BeO$_4$V$_2$ (space group P2$_1$/c) | ML-r2SCAN+U | lead of parallel spins over the best other order: -18 meV per magnetic atom
Ni$_2$S$_3$Sr (space group P4/mmm) | ML-HSE06 hybrid DFT | lead of parallel spins over the best other order: -32 meV per magnetic atom
As$_3$AuMn$_4$Pd (space group Amm2) | ML-r2SCAN meta-GGA | lead of parallel spins over the best other order: -64 meV per magnetic atom
EuO$_4$Ta (space group I4$_1$/a) | ML-r2SCAN meta-GGA | lead of parallel spins over the best other order: 1 meV per magnetic atom